LuAl3C3 [P6_3/mmc, #194] was studied in ML-r2SCAN meta-GGA (remark: without LO-TO splitting), where its highest zone-center phonon frequency equals 849 cm-1.
SrBiO2I [Pnma, #62] was studied in ML-HSE06+D3 (remark: without LO-TO splitting), where its highest zone-center phonon frequency equals 593 cm-1.
Ta2Al2O7 [Fd-3m, #227] was studied in ML-r2SCAN+U (remark: without LO-TO splitting), where its highest zone-center phonon frequency equals 832 cm-1.
Within ML-r2SCAN meta-GGA, NbCuSbO6 [P312] (remark: without LO-TO splitting) is found to have a highest zone-center phonon frequency of 751 cm-1.
LaGaO4 [C2/c, #15] was studied in ML-PBEsol+U (remark: without LO-TO splitting), where its highest zone-center phonon frequency equals 876 cm-1.
KNa2PO4 [P2_1/c, #14] was studied in ML-HSE06 hybrid DFT (remark: without LO-TO splitting), where its highest zone-center phonon frequency equals 1103 cm-1.
Within ML-r2SCAN+U, RaNi4O8 [R-3m] (remark: without LO-TO splitting) is found to have a highest zone-center phonon frequency of 645 cm-1.
SrCdIrSe4 [C222, #21] was studied in ML-r2SCAN+rVV10 (remark: without LO-TO splitting), where its highest zone-center phonon frequency equals 253 cm-1.
Within ML-r2SCAN meta-GGA, LiGeO(AsO4) [C2/c] (remark: without LO-TO splitting) is found to have a highest zone-center phonon frequency of 938 cm-1.
Within ML-r2SCAN+rVV10, MgZnPo2 [Cm] (remark: without LO-TO splitting) is found to have a highest zone-center phonon frequency of 254 cm-1.
Within ML-r2SCAN+rVV10, MgZnSe2 [Pna2_1, #33] (remark: without LO-TO splitting) is found to have a highest zone-center phonon frequency of 298 cm-1.
Within ML-r2SCAN+U, PbZnCoF6 [P-31c, #163] (remark: without LO-TO splitting) is found to have a highest zone-center phonon frequency of 460 cm-1.
Within ML-r2SCAN meta-GGA, AgCd3InS5 [P1, #1] (remark: without LO-TO splitting) is found to have a highest zone-center phonon frequency of 321 cm-1.
Within ML-r2SCAN+rVV10, BeThN2 [P21/m] (remark: without LO-TO splitting) is found to have a highest zone-center phonon frequency of 940 cm-1.
Th4Ge3S [I4/mmm, #139] was studied in ML-r2SCAN+rVV10 (remark: without LO-TO splitting), where its highest zone-center phonon frequency equals 217 cm-1.
Within ML-r2SCAN+rVV10, Ba3V3Zn2Ni9P13 [C222, #21] (remark: without LO-TO splitting) is found to have a highest zone-center phonon frequency of 455 cm-1.
K2W2O7 [Imma, #74] was studied in ML-r2SCAN meta-GGA (remark: without LO-TO splitting), where its highest zone-center phonon frequency equals 950 cm-1.
NaLi2CdInSnTe6 [P-1, #2] was studied in ML-r2SCAN+rVV10 (remark: without LO-TO splitting), where its highest zone-center phonon frequency equals 297 cm-1.
Sc2UMo2O10 [P-1] was studied in ML-r2SCAN meta-GGA (remark: without LO-TO splitting), where its highest zone-center phonon frequency equals 753 cm-1.
Within ML-r2SCAN meta-GGA, Li3Al3Fe2Mo13O30 [P6_3mc, #186] (remark: without LO-TO splitting) is found to have a highest zone-center phonon frequency of 804 cm-1.
Within ML-r2SCAN meta-GGA, Bi(IO3)(SO4) [P21/c] (remark: without LO-TO splitting) is found to have a highest zone-center phonon frequency of 1158 cm-1.
Within ML-r2SCAN meta-GGA, Ca3V2O8 [P-1, #2] (remark: without LO-TO splitting) is found to have a highest zone-center phonon frequency of 915 cm-1.
Within ML-r2SCAN meta-GGA, GaMo4Te8 [F-43m, #216] (remark: without LO-TO splitting) is found to have a highest zone-center phonon frequency of 273 cm-1.
Within ML-r2SCANh, Y2SiP2O2 [Pm-3, #200] (remark: without LO-TO splitting) is found to have a highest zone-center phonon frequency of 691 cm-1.